Learned estimates of DFT results for possibly hypothetical materials (not calculations):

Formula & Method & Remark & Work of separation [J/m²] \\
\hline
Pm-3m HoHg(110) on I-42d AgAlTe2(103) & ML-r2SCAN+rVV10 & this method failed a lab check & 1.6 \\
Mg$_2$Si(110) [Fm-3m]/Zr$_2$N$_2$S(0001) [P6$_3$/mmc] interface & ML-r2SCAN+rVV10 & this method failed a lab check & 1.1 \\
C(100) [Fd-3m]/VN(100) [Fm-3m] interface, coincidence cell 2 & ML-r2SCAN+rVV10 & this method failed a lab check & 3.2 \\
Fe(110) [Im-3m]/Sr$_3$P$_2$O$_8$(01-12) [R-3m] interface & ML-r2SCAN+rVV10 & this method failed a lab check & 0.9 \\
Pnnm CuSe2(010) on Pm-3m Sr3BiN(110), fit 2 & ML-r2SCAN+rVV10 & this method failed a lab check & 1.1 \\
CaAgAs(0001) [P-62m]/Sb$_2$Te(0001) [P-3m1] interface & ML-r2SCAN+rVV10 & this method failed a lab check & 0.8 \\
Cs(110) [Im-3m]/SnO$_2$(110) [P4$_2$/mnm] interface, coincidence cell 2 & ML-r2SCAN+rVV10 & this method failed a lab check & 1.4 \\
Pnma Mg2SiO4(101) on F-43m GaSb(100) & ML-r2SCAN+rVV10 & this method failed a lab check & 1.1 \\
CaF$_2$(111) [Fm-3m]/InP(110) [F-43m] interface & ML-r2SCAN+rVV10 & this method failed a lab check & 0.4 \\
Mg$_2$Ge(110) [Fm-3m]/CuInSe$_2$(101) [I-42d] interface & ML-r2SCAN+rVV10 & this method failed a lab check & 1.1 \\
Pnma MoGe2(101) on Pm-3n V3Si(110) & ML-r2SCAN+rVV10 & this method failed a lab check & 4.7 \\
YScO$_3$(100) [Pnma]/AlN(110) [F-43m] interface & ML-r2SCAN+rVV10 & this method failed a lab check & 2.6 \\
AgAlTe$_2$(110) [I-42d]/PtSn(10-10) [P6$_3$/mmc] interface & ML-r2SCAN+rVV10 & this method failed a lab check & 1.0 \\
InGaO$_3$(0001) [P6$_3$/mmc]/RuAl$_2$(001) [Fddd] interface & ML-r2SCAN+rVV10 & this method failed a lab check & 2.2 \\
Fm-3m AgCl(100) on I-4 Zr3Te(110) & ML-r2SCAN+rVV10 & this method failed a lab check & 2.8 \\
CaMg$_2$As$_2$(0001) [P-3m1]/MnS(100) [Fm-3m] interface & ML-r2SCAN+rVV10 & this method failed a lab check & 0.9 \\
Fm-3m Cs2PbCl6(111) on Pm-3m KTaO3(110) & ML-r2SCAN+rVV10 & this method failed a lab check & 0.4 \\
F-43m ZnSe(100) on F-43m CdTe(110) & ML-r2SCAN+rVV10 & this method failed a lab check & 0.5 \\
Al(100) [Fm-3m]/CuGaS$_2$(110) [I-42d] interface & ML-r2SCAN+rVV10 & this method failed a lab check & 0.9 \\
TmTl(110) [Pm-3m]/AlInAs$_2$(100) [P-4m2] [zincblende (110)] interface & ML-r2SCAN+rVV10 & this method failed a lab check & 1.6 \\
TiO$_2$(100) [P4$_2$/mnm]/La(111) [Fm-3m] interface & ML-r2SCAN+rVV10 & this method failed a lab check & 2.6 \\
SrO$_2$(001) [I4/mmm]/Ca$_2$PI(0001) [R-3m] interface & ML-r2SCAN+rVV10 & this method failed a lab check & 0.2 \\
AlF$_3$(0001) [R-3c]/Ru(0001) [P6$_3$/mmc] interface & ML-r2SCAN+rVV10 & this method failed a lab check & 1.2 \\
C2/m CuAl(001) on I-4 ZnIn2Se4(100) & ML-r2SCAN+rVV10 & this method failed a lab check & 1.2 \\
Li$_2$Te(110) [Fm-3m]/BeO$_2$H$_2$(001) [P2$_1$2$_1$2$_1$] interface & ML-r2SCAN+rVV10 & this method failed a lab check & 0.6 \\
TiGa$_3$(001) [I4/mmm]/La$_2$Hf$_2$O$_7$(110) [Fd-3m] interface, coincidence cell 2 & ML-r2SCAN+rVV10 & this method failed a lab check & 0.9 \\
TaB(010) [Cmcm]/SnO(001) [P4/nmm] interface & ML-r2SCAN+rVV10 & this method failed a lab check & 2.1 \\
Pt(111) [Fm-3m]/RbDyS$_2$(10-14) [R-3m] interface & ML-r2SCAN+rVV10 & this method failed a lab check & 1.5 \\
AlGaN$_2$(100) [Pmc2$_1$] [wurtzite (11-20)]/SrS(100) [Fm-3m] interface & ML-r2SCAN+rVV10 & this method failed a lab check & 0.8 \\
CaTe(100) [Fm-3m]/NbN(100) [Fm-3m] interface & ML-r2SCAN+rVV10 & this method failed a lab check & 0.7 \\
GaPO$_4$(0001) [P3$_1$21]/LiZnP(110) [F-43m] interface, coincidence cell 2 & ML-r2SCAN+rVV10 & this method failed a lab check & 1.7 \\
YNi$_2$(110) [Fd-3m]/Sb$_2$Te$_2$Se(0001) [R-3m] interface & ML-r2SCAN+rVV10 & this method failed a lab check & 2.1 \\